Calculated results with some random noise added

4H-SiC, N substituting for C directly beside As occupying one Si site | approximate HSE06 | stabilization energy of the pair in As_Si(+1) + N_C(+1) → As_Si–N_C(+2): -1.31 eV
β-Ga2O3 (space group C2/m), nearest-neighbour configuration of Ti on the Ga sublattice and the Sn-on-Ga substitution | approximate HSE06 | neutral complex dissociation energy: 0.2 eV
diamond cubic Si, substitutional Au on the Si site paired with a single Li interstitial at nearest-neighbour distance | approximate HSE06 | binding energy with the Fermi level at the conduction band's bottom: 1.43 eV
wurtzite GaN, substitutional S on the N site in the first coordination shell of a single P atom replacing N | approximate HSE06 | binding energy evaluated at the conduction band's bottom: -0.17 eV
α-Al2O3 (space group R-3c), Zr on Al's site next to interstitial H | approximate HSE06 | stabilization energy of the pair in Zr_Al(+1) + H_i(-1) → Zr_Al–H_i(0): 2.5 eV
monoclinic HfO2 (space group P21/c), nearest-neighbour configuration of one W atom in place of a host Hf atom and substitutional Lu on the Hf site | approximate HSE06 | binding energy (positive if they attract) (between neutral defects): 3.17 eV
2H-MoS2 (space group P63/mmc), Cl_S-W_Mo pair | approximate HSE06 | pair binding energy at total charge +1: 0.05 eV
α-quartz SiO2, P_Si-H_i complex | approximate HSE06 | binding energy (positive if they attract) (between neutral defects): 3.75 eV
tungstenite (WS2) (space group P63/mmc), Mo-on-W substitution next to an empty S lattice site | approximate HSE06 | binding energy associated with Mo_W(0) + v_S(-1) → Mo_W–v_S(-1): 0.29 eV
HfZrO4 (space group Pc), single La atom replacing Zr adjacent to La at a site normally held by Zr, an ordered alloy | approximate HSE06 | defect-pair binding energy for La_Zr(-1) + La_Zr(-1) → La_Zr–La_Zr(-2): -0.15 eV
bixbyite In2O3, first-neighbour pair formed by Ga on the In sublattice and the Zr-on-In substitution | approximate HSE06 | binding energy associated with Ga_In(0) + Zr_In(+1) → Ga_In–Zr_In(+1): -0.22 eV
zinc-blende GaP, nearest-neighbour configuration of Cd on the Ga sublattice and Zn on the Ga sublattice | approximate HSE06 | Fermi-level-dependent binding energy at the conduction band's bottom: -0.64 eV
wurtzite ZnO, Mg on Zn's site next to interstitial H | approximate HSE06 | binding energy (positive if they attract) (between neutral defects): -0.37 eV
baddeleyite (ZrO2), Ga atom occupying a Zr site paired with a Mg atom occupying a Zr site | approximate HSE06 | binding energy at E_F = mid-gap: -0.14 eV